compound; space group; system; functional; result
MnFe2Ni2Pb6O13; Cc; at T = 300 K; ML-r2SCAN+U; specific-heat-weighted anharmonic phonon linewidth in percent of frequency 4.81
Th2Bi3Se11; P2_1/c; -; ML-r2SCAN; mass per unit volume 7.08 g cm⁻³